Surrogate-model predictions for known or invented materials (not calculations):

Formula, Space group, Method, Result
Sr2ZnO3, Pnma, ML-DFT (r2SCAN), r2SCAN electronic dielectric constant 3.75
Y₂CoCrO₆, Cm, ML-r²SCAN+U and HSE06, electronic dielectric constant 4.96
silver hexafluorophosphate (AgPF₆), R-3, ML-DFT (r2SCAN), electronic dielectric constant 2.12
LiTlCd₂FeS₄, P3m1, ML-DFT (r2SCAN), r2SCAN electronic dielectric constant 6.75
C₁₂H₁₁I₂N₂ORh, P-1, ML-DFT (r2SCAN), electronic dielectric constant 3.69
Cs₃KS₄, P31m, ML-hybrid DFT (HSE06), electronic dielectric constant 3.10
Ca₄SbBr₅, C2/m, ML-hybrid DFT (HSE06), electronic dielectric constant 3.90
ZnGe(SO₄)₃, R3c, ML-hybrid DFT (HSE06), electronic dielectric constant 2.57
Sr4ScAlW2O12, R-3, ML-r²SCAN+U and HSE06, electronic dielectric constant 4.95
cesium cobalt trichloride (CsCoCl₃), P6₃/mmc, ML-r²SCAN+U+rVV10 and HSE06, electronic dielectric constant 3.00
NaAg₅Br₆, P6₃/mmc, ML-DFT (r2SCAN), r2SCAN electronic dielectric constant 4.19
LiCaVF₆, P312, ML-r²SCAN+U+rVV10 and HSE06, electronic dielectric constant 2.13
HfMgMn₆S₉, P2₁/c, ML-r²SCAN and PBEsol+U, electronic dielectric constant 8.8
CuSbI, R-3m, ML-hybrid DFT (HSE06), electronic dielectric constant 8.2
Sr₈Sm₇TiGa₇O₃₁, P2₁/c, ML-DFT (r2SCAN), r2SCAN electronic dielectric constant 4.12
RbK₂YF₆, Pmmn, ML-DFT (r2SCAN), electronic dielectric constant 1.93